Estimated by a model fitted to DFT

Crystal, Method, Remark, Work of separation W_sep [J m⁻²]
I4/mmm Pa(101) on P6322 Ni3N(11-21), ML-r2SCAN+rVV10, -, 6.5
R-3m Pt2Te3(0001) on Im-3m Cr(100), ML-r2SCAN+rVV10, -, 1.4
Fm-3m LaMg3(100) on Pm-3m LaSn3(100), ML-r2SCAN+rVV10, -, 2
TmIn3 (110) [Pm-3m] on a BaSb2O6 (10-11) [P-31m] substrate, ML-r2SCAN+rVV10, this method failed a lab check: work of separation, 2.2
R-3m Sb(0001) on P63/mmc Ti3Al(0001), ML-r2SCAN+rVV10, -, 1.8
Pm-3m CoGa(111) on Pm-3n W(111), ML-r2SCAN+rVV10, -, 6.4
P6/mmm NdGa2(10-11) on Fm-3m Cu(111), ML-r2SCAN+rVV10, -, 2.5
Ta5B6 (010) [Cmmm] on a RhSi (110) [P2_13] substrate, ML-r2SCAN+rVV10, -, 4
YNi2 (100) [Fd-3m] on an YGa2 (0001) [P6/mmm] substrate, ML-r2SCAN+rVV10, -, 3
P63/mmc Dy(10-11) on P63/mmc Ta2AlC(0001), ML-r2SCAN+rVV10, -, 3.4
Ti9Se2 (010) [Pbam] on a Nb3S4 (11-20) [P6_3/m] substrate, ML-r2SCAN+rVV10, -, 1.6
Cmc21 MoP2(010) on P-6m2 NbN(10-11), ML-r2SCAN+rVV10, -, 2.6
LaS (100) [Fm-3m] on a Ba5Nb4O15 (0001) [P-3m1] substrate, ML-r2SCAN+rVV10, this method failed a lab check: work of separation, 1
SrSn2As2 (0001) [R-3m] on a NbN (100) [Fm-3m] substrate, ML-r2SCAN+rVV10, -, 0.8
Hf5Te4 (100) [I4/m] on an InNbO4 (110) [P2/c] substrate, ML-r2SCAN+rVV10, this method failed a lab check: work of separation, 1.7
P63/mmc Mg(10-10) on R-3c Al2O3(01-12), ML-r2SCAN+rVV10, this method failed a lab check: work of separation, 1
Al (001) on CrB-type VB (101), ML-r2SCAN+rVV10, "this method has passed no lab check, and failed one on pairs that react", 3.4
Ce (001) on Si-terminated 312 MAX-type Ti3SiC2 (0001), ML-r2SCAN+rVV10, "this method has passed no lab check, and failed one on pairs that react", 3.4
Nb3B2 (100) [P4/mbm] on a NbC (100) [Fm-3m] substrate, ML-r2SCAN+rVV10, -, 4.2
P63/mmc Zn(0001) on P6/mmm ThIr5(0001), ML-r2SCAN+rVV10, -, 3.9
Ta3N5 (001) [Cmcm] on a Ba3SiO5 (110) [I4/mcm] substrate, ML-r2SCAN+rVV10, -, 2.2
HfSiS (001) [P4/nmm] on an Y2Ti2O7 (100) [Fd-3m] substrate, ML-r2SCAN+rVV10, this method failed a lab check: work of separation, 1.2
ZrIr3 (100) [Pm-3m] on a Zr3Te (100) [I-4] substrate, ML-r2SCAN+rVV10, -, 4.8
RuAl(110) on RuSi(110) (caesium chloride structure), ML-r2SCAN+rVV10, "this method has passed no lab check, and failed one on pairs that react", 4.4